Estimated by a model fitted to DFT

With surrogate r2SCAN, we obtain for interstitial chromium diffusion in diamond-cubic C (triply positive) a migration barrier of 2.39 eV. Calculations on interstitial gallium diffusion in zinc-blende ZnS (singly positive) with ML-r2SCAN yield a migration barrier of 0.98 eV. With ML-estimated HSE06, we obtain for La migration by the interstitial mechanism in GaSb (F-43m) (zinc-blende, charge +3) a migration barrier of 1.49 eV. Calculations on Ca migration by the interstitial mechanism in Sc2O3 (Ia-3) (bixbyite, charge +2) with ML-estimated r2SCAN yield a migration barrier of 1.84 eV. Calculations on oxygen-vacancy-assisted migration of oxygen-site silicon in rhombohedral LiTaO3 (doubly negative) with surrogate HSE06 yield a migration barrier of 3.73 eV. With ML-HSE06, we obtain for Mn migration by the vacancy mechanism in YOF (R-3m) (rhombohedral, on Y's site, paired with a vacancy of Y, charge +1) a migration barrier of 3.25 eV. With ML-predicted r2SCAN, we obtain for interstitial zirconium diffusion in zinc-blende GaAs (net charge 0) a migration barrier of 1.71 eV. With surrogate r2SCAN, we obtain for gallium-vacancy-assisted migration of gallium-site strontium in wurtzite GaN (net charge -4) a migration barrier of 2.56 eV. With estimated r2SCAN, we obtain for molybdenum-vacancy-assisted migration of molybdenum-site arsenic in bcc Mo a migration barrier of 1.56 eV. With surrogate r2SCAN, we obtain for S migration by the interstitial mechanism in Y2O3 (Ia-3) (bixbyite, charge +2) a migration barrier of 1.65 eV. With estimated r2SCAN, we obtain for interstitial tantalum diffusion in zinc-blende BAs (singly negative) a migration barrier of 2.67 eV. Calculations on interstitial zirconium diffusion in β-Si3N4 (singly positive) with surrogate r2SCAN yield a migration barrier of 1 eV. Calculations on Ga migration by the interstitial mechanism in ZnTe (F-43m) (zinc-blende, charge +1) with ML-estimated r2SCAN yield a migration barrier of 0.98 eV. With estimated HSE06, we obtain for interstitial carbon diffusion in rutile GeO2 (doubly positive) a migration barrier of 1.77 eV. With ML-predicted HSE06, we obtain for interstitial manganese diffusion in monoclinic HfO2 (singly positive) a migration barrier of 3.08 eV. With estimated HSE06, we obtain for He migration by the interstitial mechanism in CdTe (F-43m) (zinc-blende, charge 0) a migration barrier of 0.61 eV. Calculations on interstitial arsenic diffusion in zircon-type HfSiO4 (singly positive) with estimated r2SCAN yield a migration barrier of 0.73 eV. Calculations on N migration by the interstitial mechanism in MgO (Fm-3m) (rock-salt, charge +3) with ML-r2SCAN yield a migration barrier of 1.27 eV. Calculations on silicon-vacancy-assisted migration of silicon-site zinc in C54 TiSi2 with ML-predicted r2SCAN yield a migration barrier of 1.06 eV. Calculations on Nb migration by the interstitial mechanism in SrTiO3 (I4/mcm) (tetragonal, charge +5) with estimated r2SCAN yield a migration barrier of 3.18 eV. With surrogate r2SCAN, we obtain for interstitial sulfur diffusion in wurtzite AlN (doubly positive) a migration barrier of 1.69 eV. With ML-r2SCAN, we obtain for gold-vacancy-assisted migration of gold-site germanium in fcc Au a migration barrier of 0.54 eV. Calculations on interstitial helium diffusion in tetragonal ZrO2 (net charge 0) with estimated r2SCAN yield a migration barrier of 1.22 eV. Calculations on silicon-vacancy-assisted migration of silicon-site tantalum in 4H-SiC (doubly negative) with ML-predicted r2SCAN yield a migration barrier of 3.32 eV. Calculations on interstitial carbon diffusion in zinc-blende AlAs (doubly positive) with ML-predicted r2SCAN yield a migration barrier of 0.9 eV. Calculations on Mo migration by the interstitial mechanism in GaP (F-43m) (zinc-blende, charge +1) with ML-estimated r2SCAN yield a migration barrier of 1.08 eV. With ML-predicted r2SCAN, we obtain for interstitial sulfur diffusion in tetragonal SnO (doubly positive) a migration barrier of 0.86 eV. With estimated HSE06, we obtain for zinc-vacancy-assisted migration of zinc-site germanium in wurtzite ZnO (net charge 0) a migration barrier of 1.72 eV. With ML-predicted HSE06, we obtain for interstitial silicon diffusion in rhombohedral LaAlO3 (net charge +4) a migration barrier of 2.26 eV. With ML-estimated r2SCAN, we obtain for I migration by the vacancy mechanism in Ga2O3 (C2/m) (β-phase, on O's site, paired with a vacancy of O, charge +3) a migration barrier of 2.51 eV. Calculations on interstitial bromine diffusion in α-quartz SiO2 (triply positive) with surrogate r2SCAN yield a migration barrier of 0.82 eV. Calculations on interstitial platinum diffusion in zircon-type ZrSiO4 (net charge 0) with ML-predicted r2SCAN yield a migration barrier of 0.59 eV.